Estimated by a model fitted to DFT

With ML-HSE06, we obtain for Ge on Hf's site next to a vacancy of Hf in hafnon, HfSiO4 (remark: shallow levels aren't counted) a (-2/-4) level measured from the valence band maximum of 2.19 eV. Calculations on vacancy-assisted Co on C sites (with V_C) [+3] in 4H-SiC with surrogate r2SCAN yield a diffusion barrier of 5.61 eV.